Surrogate-model predictions

According to surrogate r2SCAN+rVV10, orthorhombic Pt2Ge3(100) on top of cubic Ti3InN(100) has an interfacial work of separation of 3.4 J m⁻².

According to surrogate r2SCAN+rVV10, cubic nickel monoaluminide (110) on top of tetragonal Hf3Te2(001) has an interfacial work of separation of 0.5 J m⁻².

According to surrogate r2SCAN+rVV10, hexagonal nickel arsenide (10-10) on top of orthorhombic Te2SO7(010) (remark: this method failed a lab check: work of separation) has an interfacial work of separation of 0.1 J m⁻².

At the surrogate r2SCAN+rVV10 level, hexagonal tantalum diboride (10-11) on top of tetragonal dimolybdenum nitride (100) shows an interfacial work of separation of 3.1 J m⁻².

At the surrogate r2SCAN+rVV10 level, cubic Sc3InN(100) on top of orthorhombic Pd2B(010) shows an interfacial work of separation of 3 J m⁻².

According to surrogate r2SCAN+rVV10, monoclinic Pt5Se4(001) on top of orthorhombic Nb3B4(001) has an interfacial work of separation of 3 J m⁻².

At the surrogate r2SCAN+rVV10 level, Cmcm LaRh(001) on Pmmn Ag3Sn(100) shows an interfacial work of separation of 1.9 J m⁻².

According to surrogate r2SCAN+rVV10, tetragonal NbIr(100) on top of tetragonal ruthenium dioxide (100) has an interfacial work of separation of 4.7 J m⁻².

According to surrogate r2SCAN+rVV10, I-42d AgGaSe2(110) on I-42d MgGeAs2(110) has an interfacial work of separation of 1.2 J m⁻².

At the surrogate r2SCAN+rVV10 level, tetragonal titanium trialuminide (101) on top of tetragonal TaRu(101) shows an interfacial work of separation of 4.1 J m⁻².

According to surrogate r2SCAN+rVV10, P63/mmc Ti2AlC(0001) on P-31m Ta2N(10-10) has an interfacial work of separation of 4.2 J m⁻².

According to surrogate r2SCAN+rVV10, tetragonal BaNb4O6(001) on top of orthorhombic indium(I) bromide (010) (remark: this method failed a lab check: work of separation) has an interfacial work of separation of 0.6 J m⁻².

At the surrogate r2SCAN+rVV10 level, tetragonal pentatantalum trisilicide (110) on top of tetragonal CuPN2(110) (remark: this method failed a lab check: work of separation) shows an interfacial work of separation of 3.4 J m⁻².

According to surrogate r2SCAN+rVV10, cubic nickel(111) on top of orthorhombic BaAu2P4(001) (remark: this method failed a lab check: work of separation) has an interfacial work of separation of 3 J m⁻².

According to surrogate r2SCAN+rVV10, cubic cesium(110) on top of tetragonal calcium molybdate (001) (remark: this method failed a lab check: work of separation) has an interfacial work of separation of 0.6 J m⁻².

According to surrogate r2SCAN+rVV10, cubic YNiSb(110) on top of cubic strontium sulfide (100) has an interfacial work of separation of 0.9 J m⁻².